Output of a DFT surrogate for materials that may not exist (not simulated directly)

Mg on In's site in InAlN2 in Pna21 was studied in ML-r2SCAN with HSE06 band edges (remark: further charges may be stable), where its (0/1−) acceptor level above the valence band equals 0.6 eV.
Mg on Y's site in YF3 in P63/m was studied in ML-HSE06 (remark: further charges may be stable), where its (0/1−) acceptor level above the valence band equals 1.8 eV.
A Eu-on-Sb substitution in BaSb2B2O7 in R32, No. 155 was studied in ML-HSE06 (remark: further charges may be stable), where its (0/1−) acceptor level above the valence band equals 2.3 eV.
A Cl-on-S substitution in Cs2Ni3S4 in P6_3/mmc, No. 194 was studied in ML-r2SCAN+rVV10 with HSE06 band edges (remark: further charges may be stable), where its (0/1−) acceptor level above the valence band equals 2.0 eV.
A Mg vacancy in Ba3Mg3Sb2N2 in P6_3/mmc, No. 194 was studied in ML-HSE06 (remark: further charges may be stable), where its (0/1−) acceptor level above the valence band equals 0.2 eV.
A F-on-O substitution in BaCu2O2 in I4_1/amd, No. 141 was studied in ML-r2SCAN with HSE06 band edges (remark: further charges may be stable), where its (0/1−) acceptor level above the valence band equals 2.0 eV.
An Y vacancy in YMo2Se4 in P-1, No. 2 was studied in ML-r2SCAN with HSE06 band edges (remark: further charges may be stable), where its (0/1−) acceptor level above the valence band equals 0.2 eV.
A N-on-O substitution in CaTiO3 in R-3, No. 148 was studied in ML-r2SCAN with HSE06 band edges (remark: further charges may be stable), where its (0/1−) acceptor level above the valence band equals 2.1 eV.